Estimates, from a fitted model

Columns: ML-estimated band-gap energy [eV]; ML-estimated dielectric constant ε_∞; ML-estimated thermal conductivity [W/(m K)]; ML-estimated Debye temperature Θ_D [K]; ML-estimated H_V [GPa]
Mn0.02Co0.98Pb2WO6 = 2.17 6.1 1.74 280 4.92
Ba2Nd0.99Gd0.01RuO6 = 1.35 5.4 2.11 370 7.8
copper silver bismuth selenide Cu0.138Ag0.012Bi2Se3 = 0.63 18 0.66 161 1.07
K3As0.2P0.8 (P63/mmc) = 1.03 5.7 1.06 214 0.75
AlAs0.01P0.99 = 2.44 7.4 50 537 7.2
O9P4 = 7.58 2.6 5.5 410 5.3
Al4GeSe7 = 2.90 5.9 1.26 248 3.12
InSb0.62P0.38 = 0.38 13 5.5 230 3.30
Na2.07YAg0.928Cl1.5F4.5 = 4.94 2.3 0.96 286 1.31
GaY2Se0.6Te3.4 = 0.79 8 1.05 197 2.22
BaGaBO4 = 5.17 2.9 2.90 360 6.0
AlBi(SO3)3 = 4.13 3.4 1.70 319 3.92
ZnSe0.88S0.12 = 2.66 5.9 6.0 278 1.54
Ga3Bi14Sb3O30 = 2.95 5.6 1.04 259 3.94
europium barium bismuth sulfide Eu2.6Ba0.4Bi4S9 = 1.07 10 0.79 212 1.48
Ga0.97In0.03Se = 2.06 7.4 10.8 209 1.61
Zr2H6Se = 2.09 7.4 6.6 459 3.83
CuCr(MoO4)2 = 1.10 8 2.68 455 7.1
copper tungsten selenide Cu3WSe4 = 2.03 6.7 4.10 213 2.52
MgCr2Si2S8 = 1.75 6.6 1.51 384 4.43
Tl4CuI5.75Br0.25 = 2.27 6.0 0.297 102 0.50
strontium iron ruthenium oxide Sr2FeRuO6 = 1.13 6.8 3.88 433 9.5
Tl3Fe4SiS6O27 = 2.50 3.4 2.77 371 4.92
barium niobium vanadium oxide Ba3NbV2O9 = 0.90 5.7 2.22 464 10.9